Properties predicted by machine learning:

## PNbF6 (space group Fm-3m), neutral F vacancy, F-rich
ML-r²SCAN+U results
E_form: 4.65 eV

## PtTi₂O₆ (space group Cmmm)
ML-r²SCAN results
average electron effective mass: 0.65 m_0

## SnP₄O₁₁ (space group Cmce)
ML-r²SCAN results
static εr: 8.4

## HgW₄S₈ (space group R-3m), neutral missing mercury atom (v_Hg), mercury-rich environment
ML-r²SCAN results
E_form: 0.52 eV

## amorphous Sb15Ge15Te70
ML-r²SCAN+D3 results
remark: a learned potential made the glass
estimated bandgap energy with band tails omitted: 0.91 eV

## CsPb₃Bi(100) surface (space group I4mm)
ML-r²SCAN results
WF: 3.27 eV

## amorphous Te45Ta35Bi20 oxide
ML-r²SCAN+rVV10 results
remark: a learned potential made the glass
modulus of elasticity: 58 GPa

## As4SiP (space group P4/mcc)
ML-r²SCAN results
formation energy from the elements: 0.05 eV/atom

## (La,Lu)Ox-inserted amorphous SiO₂/HfO₂ (inserted cations: 50% La, 50% Lu)
ML-r²SCAN results
remark: a learned potential made the glass; this method failed a lab check; the HfO2 is largely crystalline
gate threshold voltage shift: -0.449 V

## CoPtO2 (space group R-3m), O migration by the vacancy mechanism, path: the easiest
ML-r²SCAN+U on a learned potential's paths results
E_mig: 4.51 eV

## Se-In-Ge glass (11 at.% In and 9 at.% Ge, balance Se)
ML-r²SCAN results
remark: a learned potential made the glass
dielectric constant κ (static): 11.6

## WS₂ (tungsten(IV) sulfide) (space group R3m), hydrogen at an interstitial site (Hᵢ)
ML-HSE06 results
remark: further charges may be stable
trap level Et − Ev (0/-1): 1.33 eV

## GeO₂ (germanium(IV) oxide) (space group Pbcn), nitrogen dopant on an oxygen site (N_O), optimal growth conditions for forming the defect
ML-r²SCAN with HSE06 band edges results
remark: further charges may be stable
defect formation enthalpy with the Fermi energy at midgap: 2.63 eV

## GaPSe2S2 (space group P222)
ML-HSE06+D3 results
estimated VBM–CBM gap: 2.66 eV

## Ca₅Ge₂C₂ (space group Pbam)
ML-r²SCAN+rVV10 results
bulk modulus B0: 45.8 GPa

## TiN(001)/MgTiO₃(10−14) (ilmenite type)
ML-r²SCAN+rVV10 with HSE06 band edges results
Schottky barrier to the conduction band: 0.65 eV

## Rh(110) contact to 1L BiOBr
ML-r²SCAN+rVV10 results
unrelaxed work of adhesion: 0.84 J/m^2

## NbH₂ on SiGe(001)
ML-r²SCAN with HSE06 band edges results
remark: this method failed a lab check
Schottky barrier to the conduction band: 0.61 eV

## tetragonal Ba₂ZrO₄(001) contacted by cubic Fe(110)
ML-r²SCAN+rVV10 with HSE06 band edges results
remark: this method failed a lab check
Schottky barrier to the conduction band: 0.89 eV

## Tl₃Fe₂S₄(011) surface (space group Pnma)
ML-r²SCAN+rVV10 results
ionization potential (IP): 4.60 eV

## AuCN₄H₄ (space group C2/m)
ML-r²SCAN+rVV10 results
remark: without LO-TO splitting
maximum zone-center phonon frequency (no LO-TO splitting): 3709 cm^-1

## Ba3SrYSc3Se10 (space group P-1)
ML-r²SCANh results
remark: without LO-TO splitting
maximum zone-center phonon frequency (no LO-TO splitting): 279 cm^-1

## Sn (elemental tin) (space group I4₁/amd), dilute Pd dopant
ML-r²SCAN results
heat of solution with respect to the pure elemental solute: -0.49 eV

## Bi₃FeO₆(041) surface (space group Cmc2₁)
ML-r²SCAN results
ionization potential (IP): 5.06 eV